These calculated values have been blurred a little, so none is exact.

The binding energy of the complex (energy released on pairing) for neutral defects that approximate HSE06 hybrid DFT assigns to a La substitutional on Hf next to a Si substitutional on Hf in ordered Hf$_{0.5}$Zr$_{0.5}$O$_{2}$ (Pc, monoclinic, ordered alloy) is about 1.0 eV.
The approximate HSE06 + SOC value of the conduction band offset ΔE$_{c}$ (positive if lower in In$_{0.3125}$Al$_{0.6875}$As$_{0.5}$Sb$_{0.5}$) for In$_{0.3125}$Al$_{0.6875}$As$_{0.5}$Sb$_{0.5}$/Al$_{x}$Ga$_{1-x}$Sb (x = 0.3125) (substrate: Al$_{0.0625}$Ga$_{0.9375}$Sb(001)) is about -0.09 eV.
The short answer is that the approximate HSE06 hybrid DFT binding energy of the complex (energy released on pairing) for Fermi level at the conduction band minimum for N on O's site next to Zr on Al's site in α-Al2O3 (R-3c) is -0.32 eV.
[approximate r2SCAN meta-GGA] The lowest calculated energy vs. the NN pair (charge +2, separation 3.83 Å) for F on O's site next to Hf on In's site in bixbyite In2O3 (Ia-3) is about -0.01 eV.
Modelling a Ta substitutional on Hf next to a Zr substitutional on Hf in ferroelectric orthorhombic hafnium oxide with approximate PBE0, one finds that the metastable charge-state transition level (2-/3-) referenced to the VBM is 5.82 eV.
